ML-r2SCAN+rVV10 gives bct In (101) grown on cubic BP (111)B, lattice match 2 (remark: this method failed a lab check) a work per unit area to separate the interface into two free surfaces of 1.67 J m⁻². ML-r2SCAN+rVV10 gives orthorhombic BaCO3 (001) grown on face-centered cubic Au (110), lattice match 3 (remark: this method failed a lab check) a work per unit area to separate the interface into two free surfaces of 0.65 J m⁻². ML-r2SCAN+rVV10 predicts that R-3m PtTe(0001) on C2/m HgCdO2(11-1) (remark: this method failed a lab check) has a work per unit area to separate the interface into two free surfaces of 0.48 J m⁻². ML-r2SCAN+rVV10 gives R-3c GaF3(01-12) on Fm-3m Al(111) (remark: this method failed a lab check) a work per unit area to separate the interface into two free surfaces of 1.06 J m⁻². ML-r2SCAN+rVV10 gives P-1 HfZrO4(001) [baddeleyite (001)] on I-4 Cu2ZnSnS4(100) (remark: this method failed a lab check) a work per unit area to separate the interface into two free surfaces of 0.80 J m⁻². ML-r2SCAN+rVV10 gives cubic Si (110) grown on trigonal Ge2As2Te5 (0001) (remark: this method failed a lab check) a work per unit area to separate the interface into two free surfaces of 0.86 J m⁻². ML-r2SCAN+rVV10 predicts that delafossite PtCoO2 (0001) grown on Nb3N5 (001) (Cmcm) (remark: this method failed a lab check) has a work per unit area to separate the interface into two free surfaces of 3.85 J m⁻². ML-r2SCAN+rVV10 predicts that Fm-3m AgCl(111) on P4/mmm TlAlF4(001) (remark: this method failed a lab check) has a work per unit area to separate the interface into two free surfaces of 0.43 J m⁻².